W2MoSe4S2 (space group #156) by ML-hybrid DFT (HSE06) => electronic permittivity 11.0
ScV3O9 (space group #31) by ML-DFT (r2SCAN) => electronic permittivity by r2SCAN 3.87
Li2PO4·H2O (space group #4) by ML-DFT (r2SCAN) => electronic permittivity 2.25
BaMo2O4(TaO4)2 (space group #14) by ML-DFT (r2SCAN) => electronic permittivity 4.14
RhNb3(PO4)6 (space group #144) by ML-DFT (r2SCAN) => electronic permittivity 3.53
LaZn3H9 (space group C2221) by ML-DFT (r2SCAN) => electronic permittivity by r2SCAN 4.65
ZrAs2O7 (space group C2/c) by ML-hybrid DFT (HSE06) => electronic permittivity 3.16
SrSc2(PO4)2F2 (space group P212121) by ML-hybrid DFT (HSE06) => electronic permittivity 2.80
InIO3 (space group #160) by ML-hybrid DFT (HSE06) => electronic permittivity 3.87
Fr3HgCl5 (space group Pbca) by ML-DFT (r2SCAN) => electronic permittivity 2.79
SrMg2V2O8 (space group I41cd) by ML-DFT (r2SCAN) => electronic permittivity 3.54
CdSb2I2 (space group #166) by ML-DFT (r2SCAN) => electronic permittivity by r2SCAN 8.3
potassium carbonate (space group #15) by ML-hybrid DFT (HSE06) => electronic permittivity 2.24
TlGaMo2O8 (space group #164) by ML-r2SCANh => electronic permittivity 3.22
AgPS2 (space group R-3m) by ML-hybrid DFT (HSE06) => electronic permittivity 10.4
GaAl5O9 (space group #12) by ML-hybrid DFT (HSE06) => electronic permittivity 2.98